Source of all values: a machine-learned model estimating the named method's output, not calculations or measurements. Some random noise has been added.

Property: segregation energy per dopant atom; system: Ti at an interstitial site at the boundary between SiGe(001) and a film of Cr (bcc) (remark: an idealized interface); surrogate r2SCAN value: about -2.1 eV.
The surrogate r2SCAN data give the best-site segregation energy for one Al atom in place of a host Si atom at the buried interface of V3Si-covered SiGe(001) (remark: an idealized interface) as -1.02 eV.
Based on surrogate r2SCAN, the best-site segregation energy for an interstitial Mn atom located at the SiGe(001)/amorphous HfO1.22N0.52 boundary (remark: an idealized interface; a learned potential made the glass) is estimated at about -0.5 eV.
Surrogate r2SCAN dopant segregation energy (positive if the dopant prefers the semiconductor interior to every interface site) for an interstitial Au atom at the plane of contact between CoSi2 and Ge(001) (remark: an idealized interface): about -3.0 eV.
For one C atom in an interstitial position at the Si(110) face beneath a layer of La2Ni3 (remark: an idealized interface), the segregation energy expected from surrogate r2SCAN is about -3.2 eV.
We consider Zn on a host lattice site located at the SiGe(001)/Ti2N boundary (remark: an idealized interface), for which the surrogate r2SCAN segregation energy (negative when the best interface site is more stable than a site inside the semiconductor) is -1.5 eV.
What does surrogate r2SCAN give for the segregation energy (negative when the best interface site is more stable than a site inside the semiconductor) of a substitutional S atom at the boundary between SiGe(110) and a film of Ir2Si (remark: an idealized interface)? -2.08 eV.
The interfacial dopant segregation energy obtained with surrogate r2SCAN for Te at a site normally held by Si sitting between the TiB2 film and the Si(111) surface (remark: an idealized interface) is -2.1 eV.
For reference, the surrogate r2SCAN minimum segregation energy (interface minus semiconductor interior, at the most favourable site) for a single Mg atom replacing Si at the SiGe(001) face beneath a layer of Ag (fcc) (remark: an idealized interface) is -1.8 eV.
Q: What is the surrogate r2SCAN bulk-to-interface segregation energy for B on a host lattice site at the boundary between Si(001) and a film of amorphous Sc0.9Al0.1O1.5 (remark: an idealized interface; a learned potential made the glass)? A: -0.6 eV.
For a single Ga atom replacing Si at the buried interface of Y2Au-covered Si(001) (remark: an idealized interface), surrogate r2SCAN gives the bulk-to-interface transfer energy (dopant energy at the best interface site minus that in the semiconductor) as -1.26 eV.
Entry for the Li_i defect at the interface that Si(001) forms with ZrCr2 (relaxed from COD 1524738) (remark: an idealized interface): surrogate r2SCAN dopant segregation energy (positive if the dopant prefers the semiconductor interior to every interface site) = about -1.1 eV.
With surrogate r2SCAN, the segregation energy (minimum dopant energy over interface sites minus its energy within the semiconductor) for Cu at an interstitial site at the interface of NbAl3 (D022) on Si(001) (remark: an idealized interface) is -0.63 eV.
